# Output of a DFT surrogate for possibly hypothetical materials (not calculations)

Crystal & Space group & Case & Functional & Remark & Result \\
\hline
Pm-3n V3Sn(110) on Pnnm RuAs2(010) & - & - & ML-r2SCAN+rVV10 with HSE06 band edges & this method failed a lab check & electron barrier height -0.01 eV \\
EuOBr & No. 129 & - & ML-DFT-HSE06 & - & predicted E$_{gap}$ 2.18 eV \\
GaTaO$_{4}$ & No. 12 & V$_\text{O}$ center & ML-DFT-HSE06 & further charges may be stable & (0/+) CTL above the VBM 3.81 eV \\
melt-quenched amorphous ZnO-In$_{2}$O$_{3}$-WO$_{3}$ (molar ratio 77.2:8.7:14.1) & - & - & ML-r2SCAN+rVV10 & a learned potential made the glass & mass density ρ$_{m}$ 6.23 g cm⁻³ \\
As$_{2}$Se$_{3}$ (010) with a ThOTe (001) overlayer, fit 2 & - & - & ML-r2SCAN+rVV10 with HSE06 band edges & - & valence band offset of ThOTe with respect to As$_{2}$Se$_{3}$ 0.16 eV \\
Mn2Al3CuSiB5 & Pm & (100) surface & ML-DFT-r2SCAN & - & electron work function 4.58 eV \\
amorphous SiO$_{2}$–HfO$_{2}$ dielectric stack incorporating a layer of Dy–Nd–O with cation fractions of 50% Dy and 50% Nd & - & - & ML-DFT-r2SCAN & a learned potential made the glass; this method failed a lab check; the HfO2 is largely crystalline & threshold voltage shift ΔV$_{th}$ -0.495 V \\
RbNa$_{2}$BaPb$_{4}$ & No. 1 & - & ML-DFT-r2SCAN & - & predicted E$_{gap}$ 0.06 eV \\
RhMg$_{14}$In & No. 123 & - & ML-DFT-r2SCAN & - & predicted E$_{gap}$ 0.00 eV \\
MnCu$_{4}$P$_{4}$O$_{16}$ & No. 82 & - & ML-r2SCAN+U & - & electron effective mass 12.9 m_0 \\
Zn4TeSe3 & I-42m & Zn and Te on each other's sites, charge: 0 & ML-DFT-r2SCAN & - & energy cost of swapping two nearby atoms 5.96 eV \\
melt-quenched amorphous Se$_{48}$Ge$_{30}$S$_{22}$ & - & - & ML-r2SCAN+rVV10 & a learned potential made the glass & mass density ρ$_{m}$ 3.65 g cm⁻³ \\
Ca$_{2}$PbAs (10$\bar{1}$0) surface & No. 194 & - & ML-DFT-r2SCAN & - & electron work function 3.27 eV \\
In$_{0.625}$Al$_{0.375}$As$_{0.3125}$P$_{0.6875}$/Si$_{0.6875}$Ge$_{0.1875}$Sn$_{0.125}$ heterostructure, strained to Ge (110) & - & - & ML-HSE06 + spin-orbit coupling & this method failed a lab check & conduction band offset of Si$_{0.6875}$Ge$_{0.1875}$Sn$_{0.125}$ with respect to In$_{0.625}$Al$_{0.375}$As$_{0.3125}$P$_{0.6875}$ -0.36 eV \\
BaB$_{2}$Se$_{6}$ & No. 64 & - & ML-DFT-r2SCAN & without LO-TO splitting & maximum zone-center phonon frequency (no LO-TO splitting) 637 cm^-1 \\
RbGaSnO4 & Pnma & (100) surface & ML-DFT-r2SCAN & - & surface energy σ 0.73 J m-2 \\